{"compound": "SnGa14In", "space_group": "Amm2", "method": "ML-r2SCAN meta-GGA", "average interband ε₂ between 800 and 2500 nm": 97.3}
{"compound": "MgHf3Ru4", "space_group": "P4mm", "method": "ML-r2SCAN meta-GGA", "average interband ε₂ between 800 and 2500 nm": 16.8}
{"compound": "SrIrCa", "space_group": "C2/m", "method": "ML-r2SCAN meta-GGA", "average interband ε₂ between 800 and 2500 nm": 18.4}
{"compound": "V7Ag2La3", "space_group": "R-3m", "method": "ML-r2SCAN meta-GGA", "average interband ε₂ between 800 and 2500 nm": 50.1}
{"compound": "Nb3B3Rh", "space_group": "Cmcm", "method": "ML-r2SCAN meta-GGA", "average interband ε₂ between 800 and 2500 nm": 46.5}
{"compound": "RhZr4Ge", "space_group": "I422", "method": "ML-r2SCAN meta-GGA", "average interband ε₂ between 800 and 2500 nm": 56.0}
{"compound": "Al3PtP2", "space_group": "C2/c", "method": "ML-r2SCAN+rVV10", "average interband ε₂ between 800 and 2500 nm": 14.7}
{"compound": "Re2SrB2N", "space_group": "I4/mmm", "method": "ML-r2SCAN meta-GGA", "average interband ε₂ between 800 and 2500 nm": 15.3}